Neural-network predictions for materials that may not exist.

We ran ML-r²SCAN with HSE06 band edges on Ho on Zn's site in SrZnO2 (space group Pna21) (in the growth that favours it most) (remark: further charges may be stable) and found that its E$_{form}$ at the VBM (q = -1) is 5.81 eV.
We ran ML-r²SCAN with HSE06 band edges on a $\mathrm{Ti_{Ta}}$ center in Ta$_2$Mg$_2$O$_7$ (space group P$\bar{1}$, no. 2) (at the allowed chemical potentials that minimize its formation energy) (remark: further charges may be stable) and found that its E$_{form}$ at the VBM (q = -1) is 3.04 eV.
When a $\mathrm{Zr_{Gd}}$ center in CuGdTeS (space group P2$_1$/c, no. 14) (at the allowed chemical potentials that minimize its formation energy) is calculated with ML-r²SCAN with HSE06 band edges (remark: further charges may be stable), the E$_{form}$ at the VBM (q = -1) is 2.90 eV.
When a $\mathrm{V_{Bi}}$ center in Bi$_3$LaO$_6$ (space group P2$_1$/m, no. 11) (at the allowed chemical potentials that minimize its formation energy) is calculated with ML-r²SCAN+rVV10 with HSE06 band edges (remark: further charges may be stable), the E$_{form}$ at the VBM (q = -1) is 4.39 eV.